Please note that all values here are machine-learned estimates of the indicated method's results, not actual calculations or measurements. Some random noise has been added.

Estimated HSE06 | a cluster of three Sb and one Te substituted next to a vacancy in Si (remark: all defects neutral) | total cluster binding energy | 7.3 eV
The pair binding energy (energy of the isolated neutral defects minus that of the neutral pair) that estimated HSE06 assigns to a complex of Sb on the Ge sublattice and a substitutional Li atom at nearest-neighbour separation in germanium is 1.3 eV.
Note that the estimated HSE06 defect binding energy (pair and separate parts all uncharged, positive means bound) for the Ga-on-Ge substitution immediately neighbouring Mn on the Si sublattice in SiGe, ordered as zinc blende (the real alloy is random) is about 0.5 eV.
Method: estimated HSE06; property: pairwise binding energy; structure: an extra Zn atom between lattice sites and Pt on a host lattice site side by side in Si (remark: all defects neutral); value: 2.1 eV.
We report the estimated HSE06 association energy (energy released on pairing, with all species neutral) for Au at an interstitial site paired with Ta on a host lattice site at nearest-neighbour distance in germanium as 2.5 eV.
The estimated HSE06 functional places the binding energy (separated minus paired, all defects neutral) for a substitutional As atom directly beside Cr at a site normally held by Ge in germanium at about 1.2 eV.
Result for the 1NN complex of an interstitial Au atom with Zr on the Ge sublattice in germanium (remark: all defects neutral), estimated HSE06 level, pairwise binding energy: about 2.5 eV.
In the estimated HSE06 description of the Fe_i defect immediately neighbouring Zn at a site normally held by Ge in SiGe (F-43m), the binding energy (drop in energy from two distant neutral defects to one neutral pair) is 1.6 eV.
In the estimated HSE06 description of a pair of adjacent defects in SiGe, ordered as zinc blende (the real alloy is random) comprising a single Sn atom replacing Ge and Sc on the Si sublattice, the pair dissociation energy (energy needed to split the neutral pair into isolated neutral defects) is about 0.45 eV.
With exchange and correlation described by estimated HSE06, the pair binding energy (energy of the isolated neutral defects minus that of the neutral pair) for SiGe, ordered as zinc blende (the real alloy is random) containing Bi at a site normally held by Si and Ru at an interstitial site as nearest neighbours is -0.3 eV.
The estimated HSE06 number for the neutral-pair binding energy of the 1NN complex of a single B interstitial with As at a site normally held by Si in SiGe, ordered as zinc blende (the real alloy is random) is 0.54 eV.
At the estimated HSE06 level, the pair binding energy (neutral charge states, negative if unbound) for the Sr_Si substitutional defect directly beside the Pd-on-Si substitution in silicon is 2.04 eV.
According to estimated HSE06, the total neutral-cluster binding energy for the vacancy-dopant cluster B3V in silicon equals about 2.04 eV.
Estimated HSE06 puts the binding energy (neutral pair relative to its separate neutral parts, positive if bound) for substitutional Re on the Ge site paired with substitutional C on the Si site at nearest-neighbour distance in SiGe, ordered as zinc blende (the real alloy is random) at 0.9 eV.
